Estimated by a model fitted to DFT

At the ML-predicted r²SCAN+rVV10 level, the palladium silicide (0001)–cadmium(0001) interface (remark: this method has passed no lab check, and failed one on pairs that react) shows a work of separation of 2.1 J/m².
According to ML-predicted r²SCAN+rVV10, cubic zinc aluminate (111)/hexagonal perovskite Ba5Ta4O15(0001) has a work of separation of 2.3 J/m².
At the ML-predicted r²SCAN+rVV10 level, Pm-3m AuZn(100) on Pnma Co2Si(100) shows a work of separation of 3.7 J/m².
At the ML-predicted r²SCAN+rVV10 level, P-31c Ti6O(0001) on R-3m Bi3Se4(0001) shows a work of separation of 3.2 J/m².
At the ML-predicted r²SCAN+rVV10 level, hcp osmium(0001)/orthorhombic BaPd(010) shows a work of separation of 1.7 J/m².
According to ML-predicted r²SCAN+rVV10, Pd(111) on Sb2O3(100) (valentinite structure) (remark: this method failed a lab check: a work of adhesion's change between two substrates) has a work of separation of 0.9 J/m².
At the ML-predicted r²SCAN+rVV10 level, tetragonal niobium arsenide (001)/cubic zinc selenide (100) (remark: this method failed a lab check: work of separation) shows a work of separation of 1.8 J/m².
At the ML-predicted r²SCAN+rVV10 level, orthorhombic BaAg2(011)/monoclinic tantalum diantimonide (20-1) shows a work of separation of 1.3 J/m².
According to ML-predicted r²SCAN+rVV10, the layered boron nitride-structured boron nitride (0001)–lithium(110) interface (remark: this method failed its lab check) has a work of separation of 0.2 J/m².
At the ML-predicted r²SCAN+rVV10 level, monoclinic tantalum diarsenide (20-1)/cubic TiIr3(100) shows a work of separation of 3.7 J/m².
At the ML-predicted r²SCAN+rVV10 level, I4/mcm TiSb2(101) on P4/nmm BiOI(001) (remark: this method failed a lab check: work of separation) shows a work of separation of 0.3 J/m².
According to ML-predicted r²SCAN+rVV10, fcc silver(110)/orthorhombic barium titanate (010) (remark: this method failed a lab check: work of separation) has a work of separation of 0.9 J/m².